A fitted model's guesses for possibly hypothetical materials

Calculations on Cs2AgFeF6 [P1] with ML-r2SCAN+U yield a modulus of elasticity in shear of 13 GPa. With ML-r2SCAN with HSE06 band edges, we obtain for Fe2CuGe2 on Si(110), with segregated Y (remark: this method failed a lab check) an n-type Schottky barrier height of 0.3 eV. Calculations on a-In2O3-MgO-SiO2 (molar ratio 26.6:46.8:26.6) with an ML model of a learned potential yield a density ρ of 3.9 g/cc. Calculations on a-Se37In32Te20P11 with ML-r2SCAN+rVV10 (remark: a learned potential made the glass) yield a Young's modulus of 29 GPa. Calculations on the Pt(111) (Fm-3m)/NaErS2(10-14) (R-3m) interface with ML-r2SCAN+rVV10 (remark: this method failed a lab check) yield an interface separation energy of 1.6 J/m^2. Calculations on the Hf2Au/GaN(10-10) interface with ML-r2SCAN with HSE06 band edges (remark: this method failed a lab check) yield an n-type Schottky barrier height of 0.6 eV. Calculations on HfMgPN [R-3m] with ML-r2SCAN yield a bulk modulus B0 of 132 GPa. Calculations on Na2YIO6 [P21/c] with ML-HSE06 yield an estimated band gap of 4.7 eV. With ML-r2SCAN, we obtain for LiHfTaNbC3 [R-3m] an estimated band gap of 0.0 eV. Calculations on a-SiO2-CaO (molar ratio 59:41) with ML-r2SCAN with HSE06's shift (remark: a learned potential made the glass; this method failed a lab check) yield an estimated Tauc gap of 6.4 eV. Calculations on Pd at infinite dilution in aluminum with ML-r2SCAN yield an E_sol relative to the pure solute element of -1.5 eV. Calculations on the YSi2(103) (I4_1/amd)/Li2O(111) (Fm-3m) interface with ML-r2SCAN+rVV10 (remark: this method failed a lab check) yield an interface separation energy of 0.5 J/m^2. Calculations on the a-SiO2/a-HfO2 interface with P–Nd oxide interlayer (cation ratio 75:25) with ML-r2SCAN (remark: a learned potential made the glass; this method failed a lab check; the HfO2 is largely crystalline) yield a ΔVT of -0.49 V. Calculations on the Au3In/AlGaAs2(110) interface with ML-r2SCAN yield an energy per unit interface area of 0.5 J/m^2. With ML-r2SCAN, we obtain for Pt4CuSn5 [P4/mmm] a Drude plasma energy ħΩ_p of 6.2 eV. Calculations on amorphous SiO2/HfO2 with an oxide layer of 75% Be and 25% Ga with ML-r2SCAN (remark: a learned potential made the glass; this method failed a lab check; the HfO2 is largely crystalline) yield a ΔVT of 0.14 V. Calculations on the junction between Al0.125Ga0.875As0.375Sb0.625 and AlxGa1−xAs (x = 0.375) grown on GaAs(110) with ML-HSE06 with spin–orbit coupling (remark: this method failed a lab check) yield a CBM of Al0.375Ga0.625As relative to Al0.125Ga0.875As0.375Sb0.625 of 0.3 eV. With ML-r2SCAN+rVV10 with HSE06 band edges, we obtain for a SnO2(100) (P4_2/mnm)/Sm2O2S(0001) (P-3m1) stack (remark: 4f levels left out) a VBM of SnO2 relative to Sm2O2S of -1.7 eV. Calculations on TiIn2Ag4TeS7 [P2_1/c] with ML-HSE06+D3 yield a ΔHf of -0.5 eV atom⁻¹. With ML-r2SCAN, we obtain for CrPd2Zn [Pmma] a bulk modulus B0 of 150 GPa. Calculations on AlZn3InTe3Se3 [Imm2] with ML-r2SCAN yield a r2SCAN-calculated ε_inf of 7.2. Calculations on a neutral Co vacancy in LaYCo3 [Cmcm] (Co-rich) with ML-r2SCAN yield a formation enthalpy of 0.7 eV. Calculations on the Ru(10-11)/single-layer SnSe2 contact with ML-r2SCAN+rVV10 with HSE06 band edges (remark: this method failed a lab check) yield an n-type Schottky barrier height of 0.4 eV. Calculations on BaZrO3/LaInO3 on SrZr0.75Sn0.25O3(001) with an ML model of a dielectric-dependent hybrid with spin–orbit coupling (remark: this method failed a lab check) yield a CBM of LaInO3 relative to BaZrO3 of 0.0 eV. Calculations on the (001) facet of SrZnGe [P4/nmm] with an ML model of the study of adsorption in HSE06+D4 (starting from r2SCAN+rVV10's structures) yield an E_ads(S) from HSE06+D4 of -1.6 eV. With ML-r2SCAN+rVV10, we obtain for a-SiO2-GeO2-P2O5 (molar ratio 62.6:27.5:9.9) (remark: a learned potential made the glass) a Young's modulus of 59 GPa. With ML-r2SCAN, we obtain for the (101) facet of Cu(AsF6)F [Imma] (from the bulk band edges) an E_vac − E_VBM of 8.8 eV. With ML-r2SCAN, we obtain for a largely disordered Ti3Rh/a-ZrO2 stack (remark: a learned potential made the glass; this method failed a lab check) an eWF of 3.6 eV. With ML-HSE06 with spin–orbit coupling, we obtain for the junction between InxGa1−xAs (x = 0.5625) and Ge grown on InAs(110) (remark: this method failed a lab check) a VBM of In0.5625Ga0.4375As relative to Ge of -0.6 eV. Calculations on the (12-30) facet of Ba3Y6Cu3S14 [P6_3/m] with ML-r2SCAN yield a work function φ of 4.7 eV. With ML-r2SCAN, we obtain for the (10-14) surface of La4Ag2AuIn [R-3m] a specific surface energy of 0.8 J/m^2. With ML-r2SCAN, we obtain for a-SiO2-SnO2-Ga2O3 (molar ratio 45.7:40:14.3) (remark: a learned potential made the glass) a static relative permittivity of 9.